Rough figures, taken from calculations and perturbed at random.

In the case of a complex of a N antisite on the B site and a B monovacancy in h-BN (remark: the host may rearrange around N_B–v_B(-3); N_B–v_B(-3) may not be converged), the triple acceptor level (2-/3-) above Ev from approximate DFT (r2SCAN) is 4.04 eV.
Applied to a single vacancy in diamond (C), approximate DFT (r2SCAN) gives the double donor level (2+/+) above Ev as -0.2 eV.
Approximate PBE0 puts the transition level (2-/4-) above Ev for a complex of Ca substituting for Zr and Ca substituting for Zr in monoclinic ZrO2 (P21/c) (remark: the host may rearrange around Ca_Zr–Ca_Zr(-2)) at 2.3 eV.
Approximate hybrid DFT (HSE06) puts the transition level (2+/0) above Ev for a complex of P substituting for Ge and P substituting for Ge in alpha-quartz GeO2 (remark: the host may rearrange around P_Ge–P_Ge(0)) at about 4.4 eV.
For N on O's site next to a vacancy of O in HfZrO4 (Pc, an ordered alloy) (remark: a level of N_O–v_O may be missing), the double acceptor level (-/2-) above Ev at the approximate PBE0 level of theory is about 5.65 eV.
Approximate DFT (r2SCAN) puts the transition level (0/2-) above Ev for a complex of Ca substituting for Al and a Cu interstitial defect in corundum (Al2O3) (remark: the host may rearrange around Ca_Al–Cu_i(-2)) at 6.68 eV.
For the transition level (2-/4-) above Ev for a complex of F substituting for O and Ge substituting for La in hexagonal La2O3 (P-3m1) (remark: the host may rearrange around F_O–Ge_La(-2)), the approximate hybrid DFT (HSE06) value is about 4.8 eV.
Within approximate PBE0, the donor level (+/0) above Ev for a complex of Y substituting for Al and Y substituting for Al in corundum (Al2O3) comes to about 0.97 eV.
Modelling an oxygen divacancy in monoclinic ZrO2 (P21/c) with approximate hybrid DFT (HSE06), one finds that the acceptor level (0/-) above Ev is 4.7 eV.
Our approximate hybrid DFT (HSE06) estimate of the transition level (2+/0) above Ev for a complex of Ge substituting for Y and Ge substituting for Y in cubic Y2O3 is about 3.89 eV.
Our approximate DFT (r2SCAN) estimate of the donor level (+/0) above Ev for a complex of Li substituting for Al and a N monovacancy in AlN is 1.4 eV.
The transition level (+/-) above Ev obtained with approximate hybrid DFT (HSE06) for a complex of Mg substituting for In and N substituting for O in bixbyite In2O3 (Ia-3) is 2.10 eV.
Approximate DFT (r2SCAN) puts the acceptor level (0/-) above Ev for a complex of a Ga antisite on the As site and a H interstitial defect in GaAs at 0.52 eV.
The approximate PBE0 transition level (5+/3+) above Ev for a complex of C substituting for O and Hf substituting for Ga in monoclinic Ga2O3 (remark: C_O–Hf_Ga(+5) may not be converged; the host may rearrange around C_O–Hf_Ga(+3); the host may rearrange around C_O–Hf_Ga(+5)) is about 2.2 eV.
Result for a complex of N substituting for Se and a Se monovacancy in ZnSe, approximate DFT (r2SCAN) level, transition level (+/-) above Ev: about 1.2 eV.
For a complex of N substituting for O and a Cu interstitial defect in α-Al2O3, we find the approximate DFT (r2SCAN) donor level (+/0) above Ev to be 3.07 eV.
With exchange and correlation described by approximate hybrid DFT (HSE06), the transition level (+/-) above Ev for a complex of Cl substituting for Te and a Te monovacancy in ZnTe (remark: the host may rearrange around Cl_Te–v_Te(+1); the host may rearrange around Cl_Te–v_Te(-1)) is 1.2 eV.
